ML-r²SCAN predicts that Gd2CoGe2 (#12) has a bare plasma frequency ωpl of 1.87 eV.

ML-r²SCAN predicts that Fe3NiN (#38) has an unscreened plasma frequency ωp from the r²SCAN functional of 3.06 eV.